ML-r²SCAN gives Ca7 O12 Ru2 Sr1 (Cc) a glass limit of κ_lat of 1.40 W m-1 K-1.
ML-r²SCAN and r²SCAN+rVV10 gives Cu2 S1 Se2 Te1 (Cc) a n of 4.08.
ML-r²SCAN+rVV10 shifted to the HSE06 gap predicts that B13 H24 O1 S2 (P21) has an ideal solar cell efficiency for a 0.5 μm thick absorber with direct absorption only of 0.1 %.
ML-r²SCAN predicts that Al3 Pd2 Ru1 (P4/mmm) has a dip position in the reflection spectrum of 429 nm.
ML-r²SCAN+U shifted to the HSE06 gap predicts that Cr5 Li4 O16 Ti3 (P2/m) has a coefficient of direct absorption for 589 nm light of 0.2 per μm.
ML-r²SCAN gives Pt8 V1 (I4/mmm) a Q_LSP (−ε′/ε″) at 633 nm of 0.57.
ML-r²SCAN predicts that TbMn4Ga8 (I4/mmm) has an elastic constant C33 of 153 GPa.
ML-r²SCAN, of the electrons alone, at long wavelengths gives C5H12ClNO2 (P21) a n_max − n_min of 0.054.
ML-r²SCAN predicts that Ca1 H4 Sr1 (P21/m) has a specific heat at constant volume at 298 K of 0.641 kJ/(kg K).
ML-DD-RSH-CAM predicts that O vacancy in GdBO3 (P21/m) (remark: further charges may be stable) has a (0/-1) CTL below the CBM of 1.54 eV.
ML-r²SCAN gives As2 Ru3 (P-4m2) an absorptive part of the interband relative permittivity at 3 eV of 17.3.
ML-r²SCAN gives Bi1 Cu2 O3 (I4/mmm) a degree of spin polarization of the current of -13 %.